Estimates for ideal, clean interfaces

1. Cmmm BiTi8O7(010) on Fdd2 Ba3P4(010): ML-predicted r2SCAN+rVV10 (remark: this method failed a lab check: work of separation) work of separation per unit area 1.16 J/m2
2. bcc Cs(110)/monoclinic Lu₂WO₆(001) interface: ML-predicted r2SCAN+rVV10 (remark: this method failed a lab check: work of separation) work of separation per unit area 0.92 J/m2
3. Fm-3m HfC(100) on I4/mmm Ba4As2O(001): ML-predicted r2SCAN+rVV10 (remark: this method failed a lab check: work of separation) work of separation per unit area 0.73 J/m2
4. CuAu(101) on Si2N2O(010) (sinoite structure): ML-predicted r2SCAN+rVV10 (remark: this method failed its lab check) interface separation energy 1.4 J/m2
5. Sb(0001) on PtSi(111) (MnP structure): ML-predicted r2SCAN+rVV10 (remark: this method has passed no lab check, and failed one on pairs that react) interface separation energy 1.05 J/m2
6. cubic Nb₃Sn(110)/cubic La₂Hf₂O₇(110) interface: ML-predicted r2SCAN+rVV10 (remark: this method failed a lab check: work of separation) work of separation per unit area 1.52 J/m2
7. Al(001)–LaAlO₃(101̄4) interface: ML-predicted r2SCAN+rVV10 (remark: this method failed a lab check: a work of adhesion's change between two substrates) interface separation energy 1.27 J/m2
8. R-3m B6P(10-11) on F-43m TmNiSb(100): ML-predicted r2SCAN+rVV10 work of separation per unit area 2.64 J/m2
9. hexagonal Ta₅N₆(0001)/hexagonal Ru(101̄1) interface: ML-predicted r2SCAN+rVV10 work of separation per unit area 3.34 J/m2
10. orthorhombic PtSi(101)/cubic Ge(111) interface: ML-predicted r2SCAN+rVV10 (remark: this method failed a lab check: work of separation) work of separation per unit area 2.1 J/m2
11. Pm-3m SrMg(111) on Pm-3m ThRh3(111): ML-predicted r2SCAN+rVV10 work of separation per unit area 2.85 J/m2
12. rhombohedral HgIn(011̄2)/α-Pt₂Si(101) interface: ML-predicted r2SCAN+rVV10 work of separation per unit area 1.95 J/m2
13. cubic HfPdSn(100)/rhombohedral LaCuO₂(011̄2) interface: ML-predicted r2SCAN+rVV10 work of separation per unit area 1.57 J/m2
14. CsCl-type LiTl(110)/rhombohedral RbTmO₂(101̄4) interface: ML-predicted r2SCAN+rVV10 (remark: this method failed a lab check: work of separation) work of separation per unit area 0.8 J/m2
15. Fdd2 Y3Ge5(001) on P63/mmc Tc(10-10): ML-predicted r2SCAN+rVV10 work of separation per unit area 3.59 J/m2
16. Cmc21 HfGeTe4(010) on I-42d ZnSnP2(110): ML-predicted r2SCAN+rVV10 work of separation per unit area 0.38 J/m2
17. monoclinic Ni₅Ge₃(100)/bcc Ta(100) interface: ML-predicted r2SCAN+rVV10 work of separation per unit area 5.07 J/m2
18. P63/mmc La(0001) on Fm-3m Co2MnGa(110): ML-predicted r2SCAN+rVV10 work of separation per unit area 2.99 J/m2
19. tetragonal Bi₂O₂Se(101)/rhombohedral NaYS₂(101̄1) interface: ML-predicted r2SCAN+rVV10 work of separation per unit area 0.61 J/m2
20. I4/mmm TaNi2(112) on Pnma BaI2(001): ML-predicted r2SCAN+rVV10 (remark: this method failed a lab check: work of separation) work of separation per unit area 0.89 J/m2
21. Fm-3m Pt(111) on P212121 ZnO2H2(001): ML-predicted r2SCAN+rVV10 (remark: this method failed a lab check: work of separation) work of separation per unit area 1.37 J/m2
22. hexagonal Ti₂GaC(0001)/rhombohedral KLaTe₂(101̄4) interface: ML-predicted r2SCAN+rVV10 (remark: this method failed a lab check: work of separation) work of separation per unit area 1.52 J/m2
23. hexagonal BaAg₅(112̄1)/α-MoGe₂(101) interface: ML-predicted r2SCAN+rVV10 work of separation per unit area 1.93 J/m2
24. Fm-3m TiC(100) on I4/mmm SrGa4(103): ML-predicted r2SCAN+rVV10 work of separation per unit area 1.5 J/m2
25. hexagonal LiPd(0001)/orthorhombic Nb₅B₆(010) interface: ML-predicted r2SCAN+rVV10 work of separation per unit area 4.03 J/m2
26. P-421c Pd4Se(100) on Pnma GeSe(001): ML-predicted r2SCAN+rVV10 (remark: this method failed a lab check: work of separation) work of separation per unit area 1.91 J/m2
27. D022 NbGa₃(112)/orthorhombic IrSi(011) interface: ML-predicted r2SCAN+rVV10 work of separation per unit area 3 J/m2
28. bcc V(110)/hexagonal TaSi₂(0001) interface: ML-predicted r2SCAN+rVV10 work of separation per unit area 5.51 J/m2
29. cubic LaCd(100)/orthorhombic SrSnO₃(010) interface: ML-predicted r2SCAN+rVV10 (remark: this method failed a lab check: work of separation) work of separation per unit area 3.88 J/m2
30. D022 NbGa₃(101)/bcc Ta(100) interface: ML-predicted r2SCAN+rVV10 work of separation per unit area 4.13 J/m2
31. C40 NbGe₂(101̄0)/rhombohedral AgInO₂(011̄2) interface: ML-predicted r2SCAN+rVV10 (remark: this method failed a lab check: work of separation) work of separation per unit area 1.94 J/m2
32. hexagonal Be(0001)/rhombohedral Bi₃Se₄(0001) interface: ML-predicted r2SCAN+rVV10 work of separation per unit area 0.35 J/m2